Surrogate-model predictions

| crystal | symmetry | case | functional | migration barrier [eV] |
|---|---|---|---|---|
| Al2O3 | C2/m | As migration by the interstitial mechanism, θ-phase, charge +1 | ML-estimated r2SCAN | 0.5 |
| rutile germanium dioxide | - | migration of the Pt interstitial, q = 0 | ML-predicted r2SCAN | 0.81 |
| zinc oxide | - | migration of the Cr interstitial, q = +2 | ML-r2SCAN | 0.89 |
| CdTe | F-43m | Si migration by the interstitial mechanism, zinc-blende, charge +4 | ML-estimated HSE06 | 1.5 |